Surrogate-model predictions

| crystal | functional | remark | W_sep [J/m²] |
|---|---|---|---|
| HfGe2(010) [Cmcm]/BaTe2(101) [I4/mcm] | ML-r2SCAN+rVV10 | this method failed a lab check: work of separation | 1.24 |
| Ca3GeO(110) [Imma]/PbTi3O7(001) [P2_1/m] | ML-r2SCAN+rVV10 | - | 1.83 |
| ZrMo2(100) [Fd-3m]/Cu2ZnSnS4(100) [I-4] | ML-r2SCAN+rVV10 | this method failed a lab check: work of separation | 3.76 |
| Ti5Al2C3(0001) [R-3m]/ZrSi(010) [Cmcm] | ML-r2SCAN+rVV10 | - | 4.12 |
| TiSb2(101) [I4/mcm]/HfB2(11-20) [P6/mmm] | ML-r2SCAN+rVV10 | - | 2.5 |
| Gd3NbO7(100) [Cmcm]/HfSe3(10-1) [P2_1/m] | ML-r2SCAN+rVV10 | - | 0.9 |
| I4/mcm Ta5Ge3(101) on R-3m PdCoO2(0001) | ML-r2SCAN+rVV10 | - | 5.12 |
| W(110) [Im-3m]/CaTe(100) [Fm-3m] | ML-r2SCAN+rVV10 | this method failed a lab check: work of separation | 1.34 |
| Co2MnGa(110) [Fm-3m]/NbAu2(11-20) [P6/mmm] | ML-r2SCAN+rVV10 | - | 3.99 |
| LaCu2(10-11) [P6/mmm]/CoGa(110) [Pm-3m] | ML-r2SCAN+rVV10 | - | 2.66 |
| SrO2(001) [I4/mmm]/C(111) [Fd-3m] | ML-r2SCAN+rVV10 | - | 0.71 |
| V3Sb(110) [Pm-3n]/BaCl2(100) [Pnma] | ML-r2SCAN+rVV10 | this method failed a lab check: work of separation | 0.91 |
| YAg(100) [Pm-3m]/YNi2(111) [Fd-3m] | ML-r2SCAN+rVV10 | - | 2.88 |
| TiIr3(111) [Pm-3m]/Cu(111) [Fm-3m] | ML-r2SCAN+rVV10 | - | 3.92 |
| Zr(0001) on Sr-ended SrZrO3(010) (orthorhombic perovskite structure) | ML-r2SCAN+rVV10 | this method failed a lab check: a work of adhesion's change between two substrates | 1.66 |
| ZrTe(10-11) [P-6m2]/Nd2O2Se(0001) [P-3m1] | ML-r2SCAN+rVV10 | this method failed a lab check: work of separation | 1.5 |
| Rb2S(111) [Fm-3m]/Ca3SnO(110) [Pm-3m] | ML-r2SCAN+rVV10 | - | 0.6 |
| Mg(0001) [P6_3/mmc]/YH2(111) [Fm-3m] | ML-r2SCAN+rVV10 | - | 1.13 |
| CrB(010) [Cmcm]/AlO2H(100) [Pnma] | ML-r2SCAN+rVV10 | this method failed a lab check: work of separation | 1.07 |
| Pm-3m ScPt3(111) on P-3m1 Sb2Te(0001) | ML-r2SCAN+rVV10 | - | 1.81 |
| Cr2AlC(0001) [P6_3/mmc]/PdCoO2(0001) [R-3m] | ML-r2SCAN+rVV10 | - | 6.71 |
| Fm-3m PrH2(110) on Pm-3m HoTl(110) | ML-r2SCAN+rVV10 | - | 1.86 |
| Nb3Au(100) [Pm-3n]/C(0001) [P6_3/mmc] | ML-r2SCAN+rVV10 | - | 0.99 |
| Nb4AlC3(0001) [P6_3/mmc]/NaMgAs(001) [P4/nmm] | ML-r2SCAN+rVV10 | this method failed a lab check: work of separation | 0.76 |